{"compound": "tetragonal Ta5BSb2", "space_group": "No. 140", "method": "ML-r2SCAN+rVV10", "B0 [GPa]": 207}
{"compound": "orthorhombic MgAl2GeP4", "space_group": "No. 31", "system": "Vac_{P} center", "method": "ML-DD-RSH-CAM", "remark": "further charges may be stable", "(+1/0) thermodynamic transition level above the valence band edge [eV]": 1.41}
{"compound": "amorphous Si-Sr-O-N (cation ratio Si:Sr = 68:32, N/(N+O) = 0.38)", "method": "an ML model of a learned potential", "mass per unit volume [g cm⁻³]": 3.34}
{"compound": "amorphous Si-Al-O-N (cation ratio Si:Al = 71:29, N/(N+O) = 0.25)", "method": "ML-r2SCAN+rVV10", "remark": "a learned potential made the glass", "formation energy relative to the pure elements [eV per atom]": -2.47}
{"compound": "Zr3Pd2Si4", "space_group": "C2/m", "system": "(131) surface", "method": "ML-r²SCAN", "electron work function [eV]": 4.29}
{"compound": "In(101) contact to 1L MoTe2", "method": "ML-r2SCAN+rVV10", "unrelaxed separation energy per unit area [J m⁻²]": 0.45}
{"compound": "amorphous Ge–Sb–Se (6 at.% Ge, 11 at.% Sb and 83 at.% Se)", "method": "ML-HSE", "remark": "a learned potential made the glass", "predicted Eg excluding tail states [eV]": 1.90}
{"compound": "matlockite-structured LaOCl(001)/Na(110) interface", "method": "ML-r2SCAN+rVV10", "remark": "this method failed a lab check", "interface separation energy [J m⁻²]": 0.24}
{"compound": "amorphous Si-Mg-O-N (cation ratio Si:Mg = 81:19, N/(N+O) = 0.38)", "method": "an ML model of a learned potential", "mass per unit volume [g cm⁻³]": 2.68}
{"compound": "tetragonal SrYb4EuSbAsBr6", "space_group": "No. 115", "method": "ML-r2SCAN+rVV10", "predicted Eg [eV]": 0.05}
{"compound": "Rh(100) contact to 1L InSe", "method": "ML-r2SCAN+rVV10 with HSE06 band edges", "remark": "this method failed a lab check", "Schottky barrier to the conduction band [eV]": 0.70}
{"compound": "film of monoclinic As2Te3(001) on cubic LaAlO3(110)", "method": "ML-r2SCAN+rVV10", "remark": "this method failed a lab check", "work of separation per unit area [J m⁻²]": 0.44}